Values estimated by a neural network for known or invented materials:

When PdCu2Te4 (Imma) is calculated with ML-DFT-r2SCAN, the plasma frequency is 3.92 eV. We ran ML-DFT-r2SCAN on AuMo4Ti5 (P4/mmm) and found that its plasma frequency is 5.08 eV. We ran ML-DFT-r2SCAN on Y8CAs3Se3 (R-3m) and found that its plasma frequency is 2.93 eV. We ran ML-DFT-r2SCAN on Zr4Zn2InSnRh4Au2 (Cc) and found that its plasma frequency is 2.55 eV. When Bi2In2Rh3 (C2/m) is calculated with ML-r2SCAN+rVV10, the plasma frequency is 3.98 eV. When Ag5Li5Te (Cmcm) is calculated with ML-r2SCAN+rVV10, the plasma frequency is 3.88 eV. When Ca6P2Zn (Immm) is calculated with ML-DFT-r2SCAN, the plasma frequency is 1.64 eV. We ran ML-DFT-r2SCAN on AuCu5Ge2 (I4/mmm) and found that its plasma frequency is 7.44 eV. When Y5Cu2In (I4/mcm) is calculated with ML-DFT-r2SCAN, the plasma frequency is 2.04 eV. When Ba12LaPd7 (R-3) is calculated with ML-DFT-r2SCAN, the plasma frequency is 1.55 eV. We ran ML-DFT-r2SCAN on Dy14Al7Si16Ni8Ge (R3m) and found that its plasma frequency is 2.22 eV. We ran ML-DFT-r2SCAN on Cu2PdMg (P4/mmm) and found that its plasma frequency is 6.30 eV. We ran ML-DFT-r2SCAN on GaCr4Ir (F-43m) and found that its plasma frequency is 3.58 eV. When AcTi3Rh4 (Immm) is calculated with ML-DFT-r2SCAN, the plasma frequency is 3.05 eV. When Mg2RuIrP2 (Ibam) is calculated with ML-DFT-r2SCAN, the plasma frequency is 2.89 eV. We ran ML-DFT-r2SCAN on OsZrSi (Pnma) and found that its plasma frequency is 1.70 eV. When Ti2NbMg (Pmmm) is calculated with ML-DFT-r2SCAN, the plasma frequency is 3.28 eV. When Zr2MgSc8 (C2/m) is calculated with ML-DFT-r2SCAN, the plasma frequency is 1.58 eV. When Sr6Fe2NiBi4As2 (C2/m) is calculated with ML-r2SCAN+rVV10, the plasma frequency is 1.07 eV. When Pb3Cd3Ho2 (Pmmm) is calculated with ML-DFT-r2SCAN, the plasma energy in r2SCAN is 5.59 eV. When AgPt5Y2 (Pbam) is calculated with ML-DFT-r2SCAN, the plasma frequency is 3.81 eV. When Ba4Zn2Ga3 (C2/m) is calculated with ML-DFT-r2SCAN, the plasma frequency is 2.35 eV. We ran ML-r2SCAN, from the Fermi surface on TaSrS3 (Pnma) and found that its mean plasma frequency is 2.10 eV. We ran ML-r2SCAN+rVV10 on GeV2S7 (P-3m1) and found that its plasma frequency is 1.64 eV. We ran ML-DFT-r2SCAN on Rh24Pt15Ag5In4 (P-3m1) and found that its plasma frequency is 4.28 eV. When SmHfB2W (P4/mmm) is calculated with ML-DFT-r2SCAN, the plasma frequency is 4.22 eV. We ran ML-DFT-r2SCAN on Ga2PtMgLa (P-1) and found that its plasma frequency is 3.53 eV. We ran ML-r2SCAN+rVV10 on Ca2Ag3Bi6Au (P2/m) and found that its plasma frequency is 4.48 eV. We ran ML-DFT-r2SCAN on Zr2Ag3 (Cmcm) and found that its plasma frequency is 2.88 eV. When MoLuGe (Cmcm) is calculated with ML-DFT-r2SCAN, the plasma frequency is 3.66 eV. When LaZrCu6 (Pmm2) is calculated with ML-DFT-r2SCAN, the plasma frequency is 3.56 eV. When RhZn5Al2Sc4Ce2 (P3m1) is calculated with ML-DFT-r2SCAN, the plasma frequency is 1.71 eV.